Interstitial S in Cu$_{2}$WS$_{4}$ (space group I-42m) (in the growth that favours it most) was studied in ML-r²SCAN+rVV10 with HSE06 band edges (remark: further charges may be stable), where its midgap formation energy equals 1.47 eV. Within ML-r²SCAN with HSE06 band edges, a Te-on-Ga antisite in Ga$_{2}$Te$_{3}$ (space group Cc) (in the growth that favours it most) (remark: further charges may be stable) is found to have a midgap formation energy of 1.17 eV.